Machine-learning estimates for materials that may not exist (not first-principles results).

crystal  space group  system  method  remark  result
1L SnSe/Au(100)  -  -  ML-r²SCAN+rVV10 with HSE06 band edges  this method failed a lab check  electron barrier 0.9 eV
half-Heusler HoNiSb(110)/hexagonal Hf5Ge3(10-10) interface  -  -  ML-r²SCAN+rVV10  this method failed a lab check  work of separation 3.0 J/m²
HfPt3 on ZnSe(001)  -  -  ML-r²SCAN  -  interface energy 1.3 J/m²
monoclinic HfSe3(001)/tetragonal Ca2ZnN2(001) interface  -  -  ML-r²SCAN+rVV10  this method failed a lab check  work of separation 0.7 J/m²
Ba5Sb2O9(O2)  No. 15  (110) surface, from the bulk band edges  ML-HSE06  -  ionization energy 4.8 eV
Ba3Zr3Cu5Ni3Pd6S10  P4/mmm  -  ML-HSE06  -  predicted band gap 0.0 eV
BeZn2B2N4  No. 8  at 300 K  ML-r²SCAN  -  isotopically pure lattice thermal conductivity 24 W/(m K)
tetragonal Rb2CaH4(001)/monoclinic LuNbO4(010) stack  -  -  ML-r²SCAN+rVV10 with HSE06 band edges  -  valence offset (film less substrate) 2.2 eV
Cs3RbPtTe  Pmc21  -  ML-HSE06  -  predicted band gap 2.4 eV
amorphous SiO2/HfO2 with an oxide layer of 50% La and 50% Sc, at 3.6×10¹⁴ cations/cm²  -  -  ML-r²SCAN  a learned potential made the glass; this method failed a lab check; the HfO2 is largely crystalline  threshold shift -0.42 V
1L PbI2/PdBi2  -  -  ML-r²SCAN+rVV10 with HSE06 band edges  this method failed a lab check  electron barrier -0.3 eV
bilayer Y2PBr2  -  -  ML-r²SCAN+rVV10  this method failed a lab check  work of separation 0.22 J/m²
RbMnIO6  No. 149  (2-1-12) surface, from the bulk band edges  ML-r²SCAN  -  ionization energy 6.8 eV
RbBaAsO4  No. 62  -  ML-HSE06  -  predicted band gap 6.0 eV
BeSnSb2  No. 122  Sb_{i} center, in the growth that favours it most  ML-r²SCAN with HSE06 band edges  further charges may be stable  formation energy with Fermi level in mid gap 3.2 eV
cubic CeO2(110)/tetragonal SnO2(100) stack  -  -  ML-r²SCAN+rVV10 with HSE06 band edges  -  valence offset (film less substrate) 0.9 eV